compound; theory; remark; estimated Tauc band gap [eV]
amorphous Hf₀.₉₆Nb₀.₀₄O₂.₀₂; ML-r2SCAN with HSE06's shift; "a learned potential made the glass; this method failed a lab check"; 4.79
amorphous Y73Zr15Mg12 oxide; ML-r2SCAN with HSE06's shift; "a learned potential made the glass; this method failed a lab check"; 5.28
amorphous Ge35Ga12Si13Te40; ML-r2SCAN with HSE06's shift; "a learned potential made the glass; this method failed a lab check"; 0.62
amorphous WOxNy (N/(N+O) = 0.41); ML-r2SCAN with HSE06's shift; "a learned potential made the glass; this method failed a lab check"; 2.98
amorphous Y₀.₈₆Zr₀.₁₄OxNy (N/(N+O) = 0.1); ML-r2SCAN with HSE06's shift; "a learned potential made the glass; this method failed a lab check"; 3.85
amorphous B67Hf21Zr12 oxide; ML-r2SCAN with HSE06's shift; "a learned potential made the glass; this method failed a lab check"; 5.92
amorphous Hf47Si28Mg19Al6 oxide; ML-r2SCAN with HSE06's shift; "a learned potential made the glass; this method failed a lab check"; 5.88
amorphous Sr85Zn15 oxide; ML-r2SCAN with HSE06's shift; "a learned potential made the glass; this method failed a lab check"; 3.42
amorphous As₂₆Sb₃₅Se₃₉; ML-r2SCAN with HSE06's shift; "a learned potential made the glass; this method failed a lab check"; 0.86
amorphous Si76Nb14Lu10 oxide; ML-r2SCAN with HSE06's shift; "a learned potential made the glass; this method failed a lab check"; 4.84
amorphous As₂₃Sb₂₉Te₂₃Zr₂₅; ML-r2SCAN with HSE06's shift; "a learned potential made the glass; this method failed a lab check"; 1.09
amorphous La₀.₈₆W₀.₁₄O₁.₇₁; ML-r2SCAN with HSE06's shift; "a learned potential made the glass; this method failed a lab check"; 4.40
amorphous W84Hf11Te5 oxide; ML-r2SCAN with HSE06's shift; "a learned potential made the glass; this method failed a lab check"; 3.99
amorphous In77Ba19Si4 oxide; ML-r2SCAN with HSE06's shift; "a learned potential made the glass; this method failed a lab check"; 2.41
amorphous Al₃₈Sb₂₉Se₃₃; ML-r2SCAN with HSE06's shift; "a learned potential made the glass; this method failed a lab check"; 1.26
amorphous Ge₄₄Sb₄₁Te₁₅; ML-r2SCAN with HSE06's shift; "a learned potential made the glass; this method failed a lab check"; 0.27
amorphous Nb₀.₆₇Si₀.₃₃O₂.₃₃₅; ML-r2SCAN with HSE06's shift; "a learned potential made the glass; this method failed a lab check"; 4.37
amorphous Al55Ni21Na16Ti8 oxide; ML-r2SCAN with HSE06's shift; "a learned potential made the glass; this method failed a lab check"; 4.46
amorphous Ga₂₀Sb₂₂Te₅₈; ML-r2SCAN with HSE06's shift; "a learned potential made the glass; this method failed a lab check"; 0.81
amorphous La₀.₆₇Ta₀.₂₄Hf₀.₀₉O₁.₇₈₅; ML-r2SCAN with HSE06's shift; "a learned potential made the glass; this method failed a lab check"; 5.12
amorphous Ta7Te93; ML-r2SCAN with HSE06's shift; "a learned potential made the glass; this method failed a lab check"; 0.57
amorphous Hf₀.₆₁Y₀.₃₄Sc₀.₀₅O₁.₈₀₅; ML-r2SCAN with HSE06's shift; "a learned potential made the glass; this method failed a lab check"; 5.50
amorphous Te₀.₃₉Al₀.₃₄Si₀.₂₇O₁.₈₃; ML-r2SCAN with HSE06's shift; "a learned potential made the glass; this method failed a lab check"; 4.06
amorphous Hf₀.₆₄Al₀.₃₆OxNy (N/(N+O) = 0.55); ML-r2SCAN with HSE06's shift; "a learned potential made the glass; this method failed a lab check"; 3.42